Estimated by a model fitted to DFT

1. 4H-SiC (P63mc), Y on C's site next to interstitial F: surrogate HSE06 binding energy in the neutral charge state 3.25 eV